Formula	Method	Remark	Contact angle (CA) [degrees]
AgMg(110) on Ni2Si(100) (Co2Si structure)	ML-r2SCAN+rVV10	this method failed a lab check	0
interface between Ga(010) and TaSi₂(112̄1)	ML-r2SCAN+rVV10	this method failed a lab check	42
Ru(0001) on PdCoO2(01−12) (delafossite structure)	ML-r2SCAN+rVV10	this method failed a lab check	99
interface between Cd(0001) and YVO₄(100)	ML-r2SCAN+rVV10	this method failed a lab check	86
interface between CuPd(110) and Li₃PO₄(110)	ML-r2SCAN+rVV10	this method failed a lab check	133
interface between Li(110) and Ti-terminated Ti₅Si₃(0001)	ML-r2SCAN+rVV10	this method failed a lab check	1
interface between Ru(0001) and RuSi(110)	ML-r2SCAN+rVV10	this method failed a lab check	61
interface between RuAl(110) and AlF₃(011̄2)	ML-r2SCAN+rVV10	this method failed a lab check	145